Crystal & Symmetry & Case & Functional & Remark & Result \\
\hline
CsK2Br3 & P-3m1 & (0001) surface & ML-r2SCAN & - & surface energy 0.16 J/m2 \\
Sr₅Mg₃Te₈ & I4̄m2, tetragonal & - & ML-r²SCAN+rVV10 & - & effective mass of electrons 0.41 m₀ \\
Li₂NpCo₂F₉ & Pmc2₁, orthorhombic & - & ML-r²SCAN+U and HSE06 & - & high-frequency dielectric constant ε_∞ 2.37 \\
C24H22NiN4O4 & P-1 & - & ML-r²SCAN+rVV10 & - & estimated VBM–CBM gap 2.03 eV \\
Y₃Pt₃Cu & Cmcm, orthorhombic & (021) facet & ML-BEEF-vdW, on RPBE's structures & - & energy of adsorption E_ad of hydrogen at the BEEF-vdW level -0.48 eV \\
amorphous Pb57Zr21Se22 oxide & - & - & ML-r²SCAN with HSE06's shift & a learned potential made the glass; this method failed a lab check & estimated Tauc gap 3.48 eV \\
RbAgBeCl₄ & P2₁/m, monoclinic & - & ML-r²SCAN+rVV10 & - & effective mass of electrons 0.47 m₀ \\
RbNaS & P4/nmm, tetragonal & - & ML-r2SCAN & - & r2SCAN-BTE orientationally averaged lattice thermal conductivity at 300 K in the isotopically pure limit 1.87 W m⁻¹ K⁻¹ \\
BeTi in contact with hafnium oxide, with 7 interfacial O atoms per nm² & - & - & ML-r2SCAN & a learned potential made the glass & unrelaxed W_sep 3.45 J/m2 \\
Zn₂NiTa₂O₈ & C2/c, monoclinic & - & ML-r²SCAN+U & - & effective mass of electrons 3.3 m₀ \\
CdS0.5625Se0.4375/Al0.6875Ga0.3125Sb on GaSb(001) & - & - & ML-HSE06 + spin-orbit coupling & this method failed a lab check & VBM of CdS₀.₅₆₂₅Se₀.₄₃₇₅ relative to Al₀.₆₈₇₅Ga₀.₃₁₂₅Sb -1.44 eV \\
CdPtS₃ & R3̄, rhombohedral & - & ML-r2SCAN & - & high-frequency dielectric constant ε_∞ 11.4 \\
amorphous hafnium zirconium gallium oxide (Zr/(Hf+Zr+Ga) = 0.28, Ga/(Hf+Zr+Ga) = 0.11) & - & - & ML-r²SCAN with HSE06's shift & a learned potential made the glass; this method failed a lab check & estimated Tauc gap 5.26 eV \\
film of indium(101) on ilmenite-type magnesium titanate (0001) & - & - & ML-r²SCAN+rVV10 & this method failed a lab check & work of interfacial separation per unit area 0.66 J/m2 \\
indium in hexagonal close-packed cobalt at 450 K & - & - & ML-r2SCAN & - & free energy change per solute atom on segregation from the bulk to grain boundaries -0.60 eV \\
CoCuPt2O8 & Fdd2 & (113) surface & ML-r2SCAN & - & surface energy 1.23 J/m2 \\
Sr2BiSbO6 & P21/c & Sr migration by the vacancy mechanism, charge: 2, path: the easiest & ML-r²SCAN+rVV10 on a learned potential's paths & - & migration barrier 2.32 eV \\
TaAl₃ & R3̄m, rhombohedral & - & ML-r2SCAN & - & intrinsic resistivity at 300 K 28.5 μΩ cm \\
Au-doped Pt at 650 K & - & - & ML-r2SCAN & - & free energy change per solute atom on segregation from the bulk to grain boundaries -0.16 eV \\
ZnAt & F4̄3m, cubic & (110) facet & ML-r²SCAN+rVV10 & - & surface energy 0.20 J/m2 \\
TlSc(SO4)2 & P-3m1 & - & ML-r²SCAN+rVV10 & - & E_form -2.04 eV/atom \\
YRuSn₂ & Cmcm, orthorhombic & - & ML-r2SCAN & - & incompressibility 103 GPa \\
TeS₂ & P2₁/c, monoclinic & - & ML-HSE06 & - & estimated VBM–CBM gap 1.95 eV \\
Pt₂ZrO₆ & C2/m, monoclinic & - & ML-HSE06 & - & estimated VBM–CBM gap 3.05 eV \\
a-Te-P-Ge (24 at.% P and 11 at.% Ge, balance Te) & - & - & ML-r2SCAN & a learned potential made the glass & static relative permittivity ε_r 27.6 \\
Nb₆TeIrO₁₉ & P1̄, triclinic & - & ML-r²SCAN+rVV10 & - & hole effective mass 8.0 m₀ \\
MgY₂Te₂Se₂ & P1̄, triclinic & - & ML-r²SCAN+rVV10 & without LO-TO splitting & highest-frequency Γ mode without LO–TO splitting 246 1/cm \\
BiSi₂Se₆ & P1̄, triclinic & - & ML-r2SCAN & - & effective mass of electrons 0.91 m₀ \\
amorphous Si45Y35Mo13Al7 oxide & - & - & ML-r2SCAN & a learned potential made the glass & static relative permittivity ε_r 10.1 \\
CaGaO(BO₃) & Ccc2, orthorhombic & Mg_Ga & ML-HSE06 & further charges may be stable & (1−/0) charge transition level above the VBM 1.35 eV \\
Ir2Te3 & R-3m & (0001) surface & ML-LDA & - & surface energy 0.24 J/m2 \\
cubic potassium bromide (110) on a rhombohedral RbLaO₂(101̄4) substrate & - & - & ML-r²SCAN+rVV10 with HSE06 band edges & - & VBM of KBr relative to RbLaO₂ -1.52 eV \\